Neural-network predictions for materials that may not exist (not calculations).

| compound | functional | remark | formation energy [eV/atom] |
|---|---|---|---|
| a-(ZrO2)0.62(ZnO)0.38 | ML-r²SCAN+rVV10 | a learned potential made the glass | -3.06 |
| amorphous Si62Hf38 oxynitride with 21% N | ML-r²SCAN+rVV10 | a learned potential made the glass | -2.76 |
| a-Ge19Te51S30 (at.%) | ML-r²SCAN+rVV10 | a learned potential made the glass | -0.06 |
| Ti43Zr42B15 metallic glass (at.%) | ML-DFT (r2SCAN) | a learned potential made the glass | -0.03 |